ML estimates for possibly hypothetical materials.

[ML-HSE06] ordered In0.5Ga0.5As (space group P-4m2), Sn atom occupying an In lattice site (Sn_In) (remark: further charges may be stable): (0/-1) level relative to the valence band maximum = 1.15 eV